{"compound": "Y4Zr2Ga3Ge3Ir8", "space_group": "P4mm", "method": "ML-GGA-PBEsol", "bulk modulus [GPa]": 161}
{"compound": "EuPbI4", "space_group": "P2/m", "method": "ML-r²SCAN+U+rVV10", "bulk modulus [GPa]": 14.0}
{"compound": "glassy Si0.59Al0.31Zr0.07B0.03O0.8N0.68", "method": "ML-r²SCAN", "remark": "a learned potential made the glass", "static dielectric constant": 8.3}
{"compound": "Ag8Bi7CrF32", "space_group": "C2/m, #12", "method": "ML-r²SCAN", "mean electron effective mass [m_e]": 2.09}
{"compound": "Mg2Ge", "space_group": "Fm-3m, #225", "system": "Mg vacancy diffusion, ion charge: 2, path: the easiest", "method": "ML-HSE06 on a learned potential's paths", "migration barrier [eV]": 0.52}
{"compound": "film of Nb(110) on β-NaFeO2-type LiGaO2(010)", "method": "ML-r²SCAN+rVV10", "remark": "this method failed a lab check", "work of separation [J/m²]": 2.33}
{"compound": "monoclinic HfS3(001) on top of rhombohedral MoS2(0001)", "method": "ML-r²SCAN+rVV10", "remark": "this method failed a lab check", "work of separation [J/m²]": 0.31}
{"compound": "InO", "space_group": "I4/mmm, #139", "system": "V_In defect", "method": "ML-r²SCAN with HSE06 band edges", "remark": "further charges may be stable", "transition level above valence band (0/-1) [eV]": 0.70}